Predictions of a model fitted to DFT for real and hypothetical materials (not first-principles results)

At the ML model of a learned potential level, amorphous 71.8SiO₂-25Al₂O₃-3.2Ta₂O₅ (mol%) shows a mass density ρm of 2.7 g/cc.
According to an ML model of a learned potential, amorphous As62Y38 oxide has a mass density ρm of 4.3 g/cc.
According to an ML model of a learned potential, amorphous Ge43Te44Se13 has a mass density ρm of 5.2 g/cc.
According to an ML model of a learned potential, amorphous As33Si9Se34S24 has a mass density ρm of 3.4 g/cc.
According to an ML model of a learned potential, amorphous Si88La12 oxynitride with 40% N has a mass density ρm of 3.2 g/cc.
At the ML model of a learned potential level, amorphous V₂₁Ga₁₇Ge₂₁Te₂₁S₂₀ shows a mass density ρm of 4.5 g/cc.
According to an ML model of a learned potential, amorphous Ge₁₆Sb₉Se₇₅ has a mass density ρm of 4.3 g/cc.
According to an ML model of a learned potential, amorphous Si₃₆Se₆₄ has a mass density ρm of 3.0 g/cc.
At the ML model of a learned potential level, amorphous Sc₀.₄₆Si₀.₄₄Al₀.₁O₀.₉₅₁N₀.₅₁₂ shows a mass density ρm of 3.3 g/cc.
At the ML model of a learned potential level, amorphous Ge₂₇Sb₃₁Te₁₉Se₂₃ shows a mass density ρm of 5.4 g/cc.
According to an ML model of a learned potential, amorphous As₄₄Ga₇Se₃₄Te₁₅ has a mass density ρm of 4.7 g/cc.
According to an ML model of a learned potential, amorphous La₀.₅₁Al₀.₂₅Si₀.₂₄O₁.₁₁₉N₀.₃₃₄ has a mass density ρm of 4.9 g/cc.
At the ML model of a learned potential level, amorphous Ga₀.₆₄Y₀.₃₆O₀.₈₄₆N₀.₄₃₆ shows a mass density ρm of 4.7 g/cc.
At the ML model of a learned potential level, amorphous 76.4SiO₂-21.2Al₂O₃-2.4TiO₂ (mol%) shows a mass density ρm of 2.4 g/cc.
According to an ML model of a learned potential, amorphous Si64Ti26Ta10 oxide has a mass density ρm of 3.0 g/cc.
At the ML model of a learned potential level, amorphous Al₁₇Sb₆Te₆₂Se₁₅ shows a mass density ρm of 5.2 g/cc.
At the ML model of a learned potential level, amorphous 76SiO₂-15MgO-9TiO₂ (mol%) shows a mass density ρm of 2.3 g/cc.
According to an ML model of a learned potential, amorphous 50.5MgO-41.9SiO₂-7.5Sc₂O₃ (mol%) has a mass density ρm of 2.9 g/cc.
At the ML model of a learned potential level, amorphous Ge₄₀Si₄Se₅₆ shows a mass density ρm of 4.4 g/cc.
At the ML model of a learned potential level, amorphous Si43Y29Al28 oxynitride with 31% N shows a mass density ρm of 3.6 g/cc.
At the ML model of a learned potential level, amorphous Sb23Ga8S57Se12 shows a mass density ρm of 3.9 g/cc.
At the ML model of a learned potential level, amorphous As₄₉Ge₉Se₄₂ shows a mass density ρm of 4.3 g/cc.
According to an ML model of a learned potential, amorphous Ge27As26Se34Te13 has a mass density ρm of 4.6 g/cc.
At the ML model of a learned potential level, amorphous Si₀.₄₉Al₀.₂₇Ta₀.₁₃Sc₀.₁₁O₁.₇₁₁N₀.₁₀₉ shows a mass density ρm of 3.3 g/cc.
According to an ML model of a learned potential, amorphous Ge₁₉Si₂₃Se₅₈ has a mass density ρm of 3.7 g/cc.
At the ML model of a learned potential level, amorphous Si₀.₇₄Sc₀.₂₆O₁.₄₀₇N₀.₃₀₉ shows a mass density ρm of 2.7 g/cc.
At the ML model of a learned potential level, amorphous Ga₂₃Ta₁₂Ge₉Se₅₆ shows a mass density ρm of 5.1 g/cc.
According to an ML model of a learned potential, amorphous 91.1SiO₂-4.7La₂O₃-4.2TiO₂ (mol%) has a mass density ρm of 2.5 g/cc.
At the ML model of a learned potential level, amorphous Ga₄₃Ge₉Se₄₈ shows a mass density ρm of 4.6 g/cc.
According to an ML model of a learned potential, amorphous S₂₀As₁₃Se₆₇ has a mass density ρm of 3.7 g/cc.
At the ML model of a learned potential level, amorphous Ge₂₂Sb₁₈Si₇Te₃₅S₁₈ shows a mass density ρm of 4.8 g/cc.
According to an ML model of a learned potential, amorphous Y₀.₅₂Si₀.₄₁Sr₀.₀₇O₀.₈₈₈N₀.₅₂₁ has a mass density ρm of 4.3 g/cc.